Machine-learning estimates, not calculations

When tetragonal Ta₅Ge₃ (110) on tetragonal IrO₂ (100) is calculated with estimated r2SCAN+rVV10, the work of separation is 5 J/m².
We ran estimated r2SCAN+rVV10 on trigonal Ti₂O (10-10) on orthorhombic TaB (010) and found that its work of separation is 5.32 J/m².
We ran estimated r2SCAN+rVV10 on cubic Nb (100) on hexagonal WN (10-10) and found that its work of separation is 3.83 J/m².
When Pbca PdS2(001) on Fddd BaAu2P4(001) is calculated with estimated r2SCAN+rVV10, the work of separation is 0.45 J/m².
When orthorhombic Ag₃Sn (100) on tetragonal Pt₂Si (100) is calculated with estimated r2SCAN+rVV10, the work of separation is 2.34 J/m².
We ran estimated r2SCAN+rVV10 on Pm-3m ZrRh3(110) on P6222 TaGe2(10-10) and found that its work of separation is 4.42 J/m².
We ran estimated r2SCAN+rVV10 on cubic MgAu (110) on hexagonal Mg (10-10) and found that its work of separation is 1.68 J/m².
We ran estimated r2SCAN+rVV10 on cubic YSe (100) on tetragonal Ga₂Te₅ (121) (remark: this method failed a lab check: work of separation) and found that its work of separation is 1.38 J/m².
When AgMg (110) in contact with B-ended Ta₂B (001) (CuAl2 type) is calculated with estimated r2SCAN+rVV10 (remark: this method has passed no lab check, and failed one on pairs that react), the work of separation is 2.62 J/m².
When cubic Ta (111) on rhombohedral B₆O (0001) is calculated with estimated r2SCAN+rVV10 (remark: this method failed a lab check: work of separation), the work of separation is 4.06 J/m².
When P63/mcm Mn5Ge3(10-10) on Pa-3 CuS2(110) is calculated with estimated r2SCAN+rVV10, the work of separation is 2.2 J/m².
We ran estimated r2SCAN+rVV10 on tetragonal Ni₃P (110) on cubic C (111) (remark: this method failed a lab check: work of separation) and found that its work of separation is 4.59 J/m².
We ran estimated r2SCAN+rVV10 on Na (110) in contact with TiSi₂ (010) (C49 structure) (remark: this method has passed no lab check, and failed one on pairs that react) and found that its work of separation is 1.21 J/m².
When Ag(001) on YF3(111) (β-YF3 structure) is calculated with estimated r2SCAN+rVV10 (remark: this method failed a lab check: a work of adhesion's change between two substrates), the work of separation is 0.48 J/m².
We ran estimated r2SCAN+rVV10 on Fd-3m MgAl2O4(110) on P-4m2 CdZnTe2(100) [zincblende (110)] and found that its work of separation is 0.47 J/m².
When cubic Ti₃InN (100) on orthorhombic BiInO₃ (110) is calculated with estimated r2SCAN+rVV10 (remark: this method failed a lab check: work of separation), the work of separation is 2.33 J/m².
When Ce(001) on AlF3(01−12) (rhombohedral trifluoride structure) is calculated with estimated r2SCAN+rVV10 (remark: this method failed a lab check: a work of adhesion's change between two substrates), the work of separation is 1 J/m².
We ran estimated r2SCAN+rVV10 on tetragonal TiSb₂ (110) on cubic LaSn₃ (100) and found that its work of separation is 1.73 J/m².
We ran estimated r2SCAN+rVV10 on orthorhombic PdSi (011) on trigonal CaZn₂As₂ (0001) (remark: this method failed a lab check: work of separation) and found that its work of separation is 1.26 J/m².
We ran estimated r2SCAN+rVV10 on C2/m SrBi2O4(100) on P63/mmc MoSe2(0001) and found that its work of separation is 0.27 J/m².
We ran estimated r2SCAN+rVV10 on rhombohedral Ni₃C (01-12) on cubic FeCo (110) and found that its work of separation is 4.07 J/m².
When hexagonal YSi₂ (10-10) on hexagonal Ti (10-10) is calculated with estimated r2SCAN+rVV10, the work of separation is 3.47 J/m².
We ran estimated r2SCAN+rVV10 on hexagonal AlTi₄N₃ (0001) on tetragonal NbGa₃ (001) and found that its work of separation is 4.47 J/m².
When cubic Nb (110) on cubic Cs₂PtCl₆ (110) is calculated with estimated r2SCAN+rVV10 (remark: this method failed a lab check: work of separation), the work of separation is 2.09 J/m².